* Ta3AsC(130) surface [Cmcm, No. 63]: ML-r2SCAN electron work function 4.02 eV
* Ni4Fe(210) surface [I4/m, No. 87]: ML-r2SCAN electron work function 4.69 eV